1. Y5Ti4GeSb2Se9 (space group #156): ML-r2SCAN+rVV10 transverse sound speed 2.58 km/s
2. Zr2Ti4Co3N3 (space group #15): ML-r²SCAN cohesive energy 6.02 eV/atom
3. NaMgF4 (space group #14): ML-r2SCAN+U shifted to the HSE06 gap onset of direct absorption at 1 per μm 3.53 eV
4. Mg2Mn4InBO11 (space group #194), T/K = 300: ML-r2SCAN+U tunnelling percent of conductivity 6.4
5. CaAlRhO4 (space group #74): ML-r²SCAN universal anisotropy index 2.9
6. amorphous BHfOx (B:Hf = 53:47): ML-r2SCAN+rVV10 (remark: a learned potential made the glass) mean bond length 1.863 Å
7. DySc2Cl3F3 (space group #12), T/K = 300: ML-r2SCAN+rVV10 lattice thermal conductivity (c) 2.00 W/(m K)
8. quartz-type AlAsO4: ML-r²SCAN vibrational free energy (100 K) 85.3 meV/atom
9. LaNi6Zn6 (space group #71): ML-r²SCAN highest plasma frequency 4.71 eV
10. Zr5Nb (space group P6mm): ML-r2SCAN+rVV10 net magnetic moment 0.000 μB per atom
11. ThCo (space group Pm-3m): ML-r²SCAN Debye temperature of the mean phonon frequency 190 K
12. Y2Br3 (space group #12): ML-r2SCAN+rVV10 and r2SCAN electron polaron mass 1.79 m_e
13. TiSb (space group #59): ML-r2SCAN+rVV10 formation energy with spin-orbit coupling -0.51 eV/atom
14. Pb3BiFe2O8 (space group #164): ML-r2SCAN+U electron density of states mass 1.43 m_e
15. Ga2N (space group #58): ML-r²SCAN interband ε2 (1 eV) 7.0
16. FeSi3 (space group #74): ML-r²SCAN lead of parallel spins over the best other order -3 meV per magnetic atom
17. CoPTe (space group P213): ML-r²SCAN hole density of states mass 1.46 m_e
18. ZrFeRu2 (space group #123): ML-r²SCAN net magnetic moment 0.953 μB per atom
19. U2Fe21B6 (space group #225): ML-r²SCAN interband ε2 (0.5 eV) 88
20. SrSe2 (space group Immm): ML-r2SCAN+rVV10 shifted to the HSE06 gap onset of direct absorption at 10 per μm 2.62 eV
21. Pb4SeS3 (space group #2), T/K = 300: ML-r2SCAN+rVV10 lattice thermal conductivity 0.99 W/(m K)
22. RbSc5S8 (space group #12): ML-r²SCAN distance to the next conduction band 0.19 eV
23. SrCu3O3 (space group #176): ML-r2SCAN+rVV10 interband ε2 (3 eV) 1.36
24. Cs2Li2TiS4 (space group #21): ML-DD-r2SCANH with spin-orbit coupling excess of the least direct gap over the band gap by DD-r2SCANH 0.133 eV